{"formula": "Fe2S3", "sg": "C2/m", "xc": "ML-r²SCAN", "C66 [GPa]": 35.8}
{"formula": "Sc8Rh5Pt", "sg": "I-4", "xc": "ML-r²SCAN", "C66 [GPa]": 35.8}
{"formula": "MgMnPt2", "sg": "No. 123", "xc": "ML-r²SCAN", "C66 [GPa]": 88.3}
{"formula": "Y2InIr4Sn3", "sg": "No. 115", "xc": "ML-r²SCAN", "C66 [GPa]": 45.3}
{"formula": "InO(AsO4)", "sg": "P21/c", "xc": "ML-r²SCAN+U+rVV10", "C66 [GPa]": 23.3}
{"formula": "La2Pt3Ga2", "sg": "Cmcm", "xc": "ML-r²SCAN", "C66 [GPa]": 17.8}
{"formula": "LaTa3O9", "sg": "No. 12", "xc": "ML-r²SCAN+U", "C66 [GPa]": 79.3}
{"formula": "LaAuRh6", "sg": "No. 123", "xc": "ML-r²SCAN", "C66 [GPa]": 66.4}
{"formula": "Y2Co4InSn3", "sg": "I4mm", "xc": "ML-r²SCAN", "C66 [GPa]": 42.7}
{"formula": "IrZnCu2", "sg": "Cmcm", "xc": "ML-r²SCAN", "C66 [GPa]": 71.9}
{"formula": "Ba4Ti2SnAu2N2", "sg": "No. 129", "xc": "ML-r²SCAN", "C66 [GPa]": 36.4}
{"formula": "NbNi2Si5", "sg": "I4/mmm", "xc": "ML-r²SCAN", "C66 [GPa]": 115.1}
{"formula": "SrNi2Si9", "sg": "No. 15", "xc": "ML-r²SCAN", "C66 [GPa]": 65.7}
{"formula": "ScZrB2", "sg": "Pnma", "xc": "ML-r²SCAN", "C66 [GPa]": 128.9}
{"formula": "CuInZrTe3", "sg": "No. 11", "xc": "ML-r²SCAN+rVV10", "C66 [GPa]": 22.1}
{"formula": "MnTi3As4", "sg": "No. 6", "xc": "ML-r²SCAN", "C66 [GPa]": 88.0}